{"formula": "Co8CrTi4Si16Se51", "sg": "P1", "xc": "ML-r2SCAN+U+rVV10", "largest atomic moment [μB]": 2.8}
{"formula": "TmPO4", "sg": "I41/amd", "xc": "ML-HSE06, on the structure from r2SCAN, of the electrons alone, at long wavelengths", "birefringence": 0.09}
{"formula": "VLa3", "sg": "P21/m", "case": "(10-1) surface", "xc": "ML-r2SCAN+rVV10", "tensile surface stress averaged over directions [N/m]": 0.5}
{"formula": "N8H12O4", "sg": "P-1", "xc": "ML-r2SCAN+rVV10", "distance to the next conduction band [eV]": 0.2}
{"formula": "rhombohedral PdCoO2 (01-12)/tetragonal Ba2ZrO4 (001)", "xc": "ML-r2SCAN+rVV10 with HSE06 band edges", "remark": "this method failed a lab check", "hole barrier [eV]": 1.6}
{"formula": "NiPd3Mo2", "sg": "Cmmm", "xc": "ML-DFT-r2SCAN", "largest spin moment within a sphere [μB]": 0.6}
{"formula": "Rh2Si3S3", "sg": "R-3", "xc": "ML-r2SCAN+SOC", "conduction spin splitting coefficient α [eV Å]": 0.000}
{"formula": "Er2Pt2Se7", "sg": "Fd-3m", "xc": "ML-DFT-r2SCAN", "remark": "4f moments left out", "net magnetic moment [μB per atom]": 0.00}